Estimated by a model fitted to DFT

- cubic scandium sesquioxide, lithium-aluminum pair (Li_Sc–Al_Sc): ML-HSE06 (remark: shallow levels aren't counted) donor level (1+/0) above Ev 0.72 eV
- boron nitride (BN) (F-43m), vacancy-mediated lanthanum diffusion on the boron sublattice, zinc-blende, -3 charge state: ML-predicted r2SCAN migration barrier 3.84 eV
- zinc-blende gallium monoarsenide, nitrogen-rhenium pair (N_i–Re_Ga): estimated HSE06 binding energy Eb (Re_Ga (q = +1) + N_i (q = 0) ⇌ (Re_Ga–N_i) (q = +1), energy released on pairing) 1.06 eV
- wurtzite ZnO (P63mc), Al on Zn's site next to interstitial C: ML-predicted HSE06 (remark: shallow levels aren't counted) triple donor level (3+/2+) above Ev 0.52 eV
- zinc-blende InP (F-43m), interstitial C next to interstitial Li: ML-HSE06 binding energy Eb (C_i (q = +1) + Li_i (q = +1) ⇌ (C_i–Li_i) (q = +2), energy released on pairing) 0.05 eV
- zinc-blende GaP (F-43m), Hf on Ga's site next to O on P's site: ML-predicted HSE06 binding energy Eb (Hf_Ga (q = +1) + O_P (q = +1) ⇌ (Hf_Ga–O_P) (q = +2), energy released on pairing) 0.01 eV
- aluminium arsenide (AlAs) (F-43m), tantalum interstitial migration, zinc-blende, neutral: surrogate r2SCAN migration barrier 1.88 eV
- bixbyite diindium trioxide (Ia-3), cadmium-aluminum pair (Cd_In–Al_In): ML-HSE06 (remark: shallow levels aren't counted) acceptor level (0/1−) above Ev 0.99 eV
- monoclinic ZrO2 (P21/c), C on Zr's site next to Nb on Zr's site: ML-estimated HSE06 (remark: shallow levels aren't counted) triple acceptor level (2−/3−) above Ev 4.5 eV
- m-hafnium(IV) oxide, tungsten-beryllium pair (W_Hf–Be_Hf): estimated HSE06 binding energy Eb (Be_Hf (q = -2) + W_Hf (q = 0) ⇌ (Be_Hf–W_Hf) (q = -2), energy released on pairing) 0.19 eV
- periclase (magnesium monoxide), cobalt-potassium pair (Co_i–K_Mg): estimated HSE06 binding energy Eb (K_Mg (q = -1) + Co_i (q = -1) ⇌ (K_Mg–Co_i) (q = -2), energy released on pairing) 0 eV
- sinoite (disilicon dinitride oxide), lithium-germanium pair (Li_i–Ge_Si): surrogate HSE06 (remark: shallow levels aren't counted) transition level (1−/3−) above Ev 6.61 eV
- ZrSiO4 (I41/amd), W on Zr's site next to Y on Zr's site: ML-HSE06 (remark: shallow levels aren't counted) acceptor level (0/1−) above Ev 4.19 eV
- α-quartz silicon(IV) oxide (P3_221), tin-lutetium pair (Sn_Si–Lu_Si): ML-predicted HSE06 (remark: shallow levels aren't counted) double acceptor level (1−/2−) above Ev 7.09 eV
- diamond cubic elemental silicon, manganese-vacancy pair (Mn_i–Va_Si): ML-HSE06 (remark: shallow levels aren't counted) donor level (1+/0) above Ev 0.36 eV
- zinc telluride (ZnTe) (F-43m), manganese interstitial migration, zinc-blende, +3 charge state: estimated HSE06 migration barrier 0.9 eV